Within ML-DFT (r2SCAN), SnZn₂N₂ (space group I4₁/amd) is found to have a formation energy of 0.13 eV per atom.

bilayer LaOI was studied in ML-r2SCAN+rVV10 (remark: this method failed a lab check), where its work of separation equals 0.257 J/m².

Fm-3m Al(100) on I-4 InPS4(100) was studied in ML-r2SCAN+rVV10 with HSE06 band edges (remark: this method failed a lab check), where its electron barrier equals 1.56 eV.

Within ML-r2SCAN+rVV10, calcium sulfide (100)/zirconium silicate (110) (remark: this method failed a lab check) is found to have a work of separation of 0.47 J/m².

Within ML-r2SCAN+rVV10, I41/amd TiO2(101) on R-3c CaCO3(10-11) (remark: this method failed a lab check) is found to have a work of separation of 0.92 J/m².

the ZnSe₁₋ₓTeₓ (x = 0.0625)/AlₓGa₁₋ₓAs (x = 0.4375) heterojunction, coherently strained to (001)-oriented GaAs was studied in ML-HSE06 with spin–orbit coupling (remark: this method failed a lab check), where its electron barrier from the first layer into the second equals 0.34 eV.

Within ML-DFT (r2SCAN), Ti₅NbNi₄As₄Pt₁₀ (space group P2) is found to have a shear modulus of 70 GPa.

Nb3Ir on AlGaSb2(110) was studied in ML-r2SCAN with HSE06 band edges (remark: this method failed a lab check), where its electron barrier equals 0.42 eV.

Within ML-DFT (r2SCAN), Bi in dilute solid solution in Cr (space group P6₃/mmc) is found to have a heat of solution from its element of 2.69 eV.

Within ML-r2SCAN with HSE06 band edges, a Zr₂Cu contact to aluminum nitride (101̄0) (remark: this method failed a lab check) is found to have an electron barrier of 2.43 eV.

Within ML-r2SCAN+rVV10, nickel monoaluminide (110)/barium fluoride (111) (remark: this method failed a lab check) is found to have a work of separation of 0.66 J/m².

La₆CSe₃S₂ (space group C2/m) was studied in ML-r2SCAN+rVV10, where its plasma frequency equals 3.36 eV.

Within ML-r2SCAN+rVV10, LiCu2NbS4 (space group P31) (remark: without LO-TO splitting) is found to have a highest zone-center phonon of 480 cm⁻¹.

TiLaClF₆ (space group P4/nmm) was studied in ML-DFT (r2SCAN) (remark: without LO-TO splitting), where its highest zone-center phonon equals 667 cm⁻¹.

Co3MoAs6Ru9 (space group Fm-3m) was studied in ML-DFT (r2SCAN) (remark: without LO-TO splitting), where its highest zone-center phonon equals 284 cm⁻¹.

Within ML-r2SCAN+rVV10, YNa₅S₄ (space group Immm) is found to have a formation energy of -1.60 eV per atom.